Learned estimates of DFT results for possibly hypothetical materials (not simulated directly).

At the ML-DFT-r2SCAN level, Zn in the Pd matrix (T = 750 K) shows a free energy of segregation to grain boundaries of -0.11 eV.
According to ML-DFT-HSE06, Ra2GdSbO6 (R-3) has an electronic permittivity of 3.91.